# Estimates from a network trained on simulations (not first-principles results)

ML-r²SCAN+rVV10 predicts that C12H24INaO6 [R-3, #148] has a F_vib(1000 K) of 44 meV atom⁻¹.